BaO(100) on a TlBiS$_{2}$(01-12) substrate; ML-r2SCAN+rVV10 with HSE06 band edges; valence band offset ΔE$_{v}$ (positive if lower in the substrate): -1.05 eV
I4/mmm Sr3Ti2O7(001) on P42/mnm SnO2(100), fit 2; ML-r2SCAN+rVV10 with HSE06 band edges; valence band offset ΔE$_{v}$ (positive if lower in the substrate): 2.75 eV
t-HfO$_{2}$(101) on a MgGeP$_{2}$(110) substrate; ML-r2SCAN+rVV10 with HSE06 band edges; valence band offset ΔE$_{v}$ (positive if lower in the substrate): -3.09 eV
Ag$_{3}$PS$_{4}$(010) on a NaNO$_{3}$(0001) substrate; ML-r2SCAN+rVV10 with HSE06 band edges; valence band offset ΔE$_{v}$ (positive if lower in the substrate): 2.10 eV
Ca$_{2}$ZnN$_{2}$(110) on a Sr$_{3}$GeO(010) substrate; ML-r2SCAN+rVV10 with HSE06 band edges; valence band offset ΔE$_{v}$ (positive if lower in the substrate): -1.52 eV
trigonal La$_{2}$O$_{3}$(0001) on a RuAs$_{2}$(010) substrate; ML-r2SCAN+rVV10 with HSE06 band edges; valence band offset ΔE$_{v}$ (positive if lower in the substrate): -1.81 eV
C2/m As2Te3(100) on R-3m KLaS2(0001); ML-r2SCAN+rVV10 with HSE06 band edges; valence band offset ΔE$_{v}$ (positive if lower in the substrate): -0.26 eV
P63mc GaN(11-20) on Ibam Ba2ZnAs2(110); ML-r2SCAN+rVV10 with HSE06 band edges; valence band offset ΔE$_{v}$ (positive if lower in the substrate): -2.06 eV
SrTe(100) on a Si(110) substrate; ML-r2SCAN+rVV10 with HSE06 band edges; valence band offset ΔE$_{v}$ (positive if lower in the substrate): -0.91 eV
SnO$_{2}$(100) on a CuInSe$_{2}$(101) substrate; ML-r2SCAN+rVV10 with HSE06 band edges; valence band offset ΔE$_{v}$ (positive if lower in the substrate): -2.72 eV
C2/m Ca3V2O8(100) on Pnma LaScO3(100); ML-r2SCAN+rVV10 with HSE06 band edges; valence band offset ΔE$_{v}$ (positive if lower in the substrate): -0.66 eV
CuCrO$_{2}$(1-102) on a MgO(100) substrate, fit 2; ML-r2SCAN+rVV10 with HSE06 band edges; valence band offset ΔE$_{v}$ (positive if lower in the substrate): 1.98 eV
Si$_{3}$Ge(110) [diamond structure (100)] on an Ag$_{2}$BaGeS$_{4}$(001) substrate, fit 2; ML-r2SCAN+rVV10 with HSE06 band edges; valence band offset ΔE$_{v}$ (positive if lower in the substrate): 0.47 eV
SrTiO$_{3}$(100) on a rhombohedral GeTe(11-20) substrate; ML-r2SCAN+rVV10 with HSE06 band edges; valence band offset ΔE$_{v}$ (positive if lower in the substrate): -2.67 eV
P42/nmc ZrO2(101) on Pnnm RuAs2(010), fit 2; ML-r2SCAN+rVV10 with HSE06 band edges; valence band offset ΔE$_{v}$ (positive if lower in the substrate): -3.05 eV
LiF(100) on a Sr$_{2}$Si(001) substrate; ML-r2SCAN+rVV10 with HSE06 band edges; valence band offset ΔE$_{v}$ (positive if lower in the substrate): -7.16 eV